# Learned estimates of DFT results for possibly hypothetical materials (not calculations)

## Bi2WO10Te2 [C2/c, #15]
ML-r2SCAN+rVV10 results
conduction-band effective mass: 1.5 m₀

## VNaHSe2O7 [P3, #143]
ML-r2SCAN+U results
conduction-band effective mass: 7 m₀

## ZnAgBSe3 [C2221, #20]
ML-r2SCAN+rVV10, without spin-orbit coupling, over all directions results
conduction-band effective mass: 0.21 m₀

## WZrCaBaO6 [P63/mmc, #194]
ML-r2SCAN results
conduction-band effective mass: 1.0 m₀

## HfAgCsSe2S [Cmcm, #63]
ML-r2SCAN+rVV10 results
conduction-band effective mass: 0.7 m₀

## Rb4CeTeI4Br8 [P4/mmm]
ML-r2SCAN+rVV10 results
conduction-band effective mass: 19 m₀

## Sr2As2TeO9 [P-1, #2]
ML-r2SCAN results
conduction-band effective mass: 1.6 m₀

## NbScBa2O6 [Fm-3m, #225], carriers: electrons
ML-HSE06 with spin-orbit coupling where it matters, over all directions results
conduction-band effective mass: 0.7 m₀